Properties predicted by machine learning for materials that may not exist.

Within ML-r2SCAN, TaTi6Mo9As6C7 in P3m1 is found to have an electronic density of states at the Fermi level N(EF) of 0.430 per eV per atom.

Within ML-r2SCAN, Ag5IrPt2Rh2 in Pmmm, no. 47 is found to have an electronic density of states at the Fermi level N(EF) of 0.75 per eV per atom.

Within ML-r2SCAN, Ca2Zn7Ir3Au5 in C2221, no. 20 is found to have an electronic density of states at the Fermi level N(EF) of 0.325 per eV per atom.

IrZnIn in Pmmm, no. 47 was studied in ML-r2SCAN, where its electronic density of states at the Fermi level N(EF) equals 0.288 per eV per atom.

Ba12Pd5Cu in C2/m, no. 12 was studied in ML-r²SCAN+rVV10, where its electronic density of states at the Fermi level N(EF) equals 0.600 per eV per atom.

Ca3Np2CeN6 in C2/m, no. 12 was studied in ML-r2SCAN, where its electronic density of states at the Fermi level N(EF) equals 0.303 per eV per atom.

Sr3NiSc in C2/m was studied in ML-r2SCAN, where its electronic density of states at the Fermi level N(EF) equals 0.76 per eV per atom.

Within ML-r2SCAN, LaFe2Zn2 in I4/mmm, no. 139 is found to have an electronic density of states at the Fermi level N(EF) of 0.635 per eV per atom.

LaY5Ca4 in P4/mmm, no. 123 was studied in ML-r2SCAN, where its electronic density of states at the Fermi level N(EF) equals 0.89 per eV per atom.

Within ML-r2SCAN, PdGa3Sn in P21/m, no. 11 is found to have an electronic density of states at the Fermi level N(EF) of 0.324 per eV per atom.

Zr2AgN in Cmcm, no. 63 was studied in ML-r2SCAN, where its electronic density of states at the Fermi level N(EF) equals 0.343 per eV per atom.

Within ML-r2SCAN, Ca4FeSn4Rh4 in P63/m, no. 176 is found to have an electronic density of states at the Fermi level N(EF) of 0.497 per eV per atom.

SrCa2Zn3 in P4/mmm was studied in ML-r2SCAN, where its electronic density of states at the Fermi level N(EF) equals 0.641 per eV per atom.

Within ML-r2SCAN, Lu5Si5Te4Pt6 in Fmm2, no. 42 is found to have an electronic density of states at the Fermi level N(EF) of 0.212 per eV per atom.

Within ML-r2SCAN, Ti3Sn2Pd in P2/m, no. 10 is found to have an electronic density of states at the Fermi level N(EF) of 0.532 per eV per atom.

Within ML-r2SCAN, Ag14GeLi in Amm2 is found to have an electronic density of states at the Fermi level N(EF) of 0.272 per eV per atom.

Within ML-r2SCAN, Mo3SnN in Pm-3m, no. 221 is found to have an electronic density of states at the Fermi level N(EF) of 0.622 per eV per atom.

Ca2ZnRh3Al4 in P-4m2, no. 115 was studied in ML-r2SCAN, where its electronic density of states at the Fermi level N(EF) equals 0.488 per eV per atom.

TbMo4Sc8 in I4/mmm, no. 139 was studied in ML-r2SCAN, where its electronic density of states at the Fermi level N(EF) equals 0.88 per eV per atom.

Within ML-r2SCAN, La2Rh2Ag3 in I41/amd is found to have an electronic density of states at the Fermi level N(EF) of 0.367 per eV per atom.

Ca6Zn2Fe in Immm, no. 71 was studied in ML-r2SCAN, where its electronic density of states at the Fermi level N(EF) equals 0.73 per eV per atom.

Pd2PtN in P21/c, no. 14 was studied in ML-r2SCAN, where its electronic density of states at the Fermi level N(EF) equals 0.543 per eV per atom.

HoMg4In5AgHg2 in I-42m, no. 121 was studied in ML-r2SCAN, where its electronic density of states at the Fermi level N(EF) equals 0.320 per eV per atom.

CuAu6Pt5 in Immm was studied in ML-r2SCAN, where its electronic density of states at the Fermi level N(EF) equals 0.514 per eV per atom.

Within ML-r²SCAN+rVV10, CrNiPt3 in Cmcm, no. 63 is found to have an electronic density of states at the Fermi level N(EF) of 0.89 per eV per atom.

YBi2B2W3 in C2, no. 5 was studied in ML-r2SCAN, where its electronic density of states at the Fermi level N(EF) equals 0.381 per eV per atom.

Within ML-r2SCAN, AuSbO3 in C2/m, no. 12 is found to have an electronic density of states at the Fermi level N(EF) of 0.0415 per eV per atom.

Y2Pt2Sn in Cmmm, no. 65 was studied in ML-r2SCAN, where its electronic density of states at the Fermi level N(EF) equals 0.457 per eV per atom.

Hg3AsO6 in R-3m, no. 166 was studied in ML-r2SCAN, where its electronic density of states at the Fermi level N(EF) equals 0.323 per eV per atom.

Within ML-r2SCAN, La2Zn3Ga5 in Ibam, no. 72 is found to have an electronic density of states at the Fermi level N(EF) of 0.251 per eV per atom.

Within ML-r2SCAN, Ca2Ir4SbGe3 in P-4m2, no. 115 is found to have an electronic density of states at the Fermi level N(EF) of 0.414 per eV per atom.

Within ML-r2SCAN, YPtMgGa2 in P4/nmm, no. 129 is found to have an electronic density of states at the Fermi level N(EF) of 0.444 per eV per atom.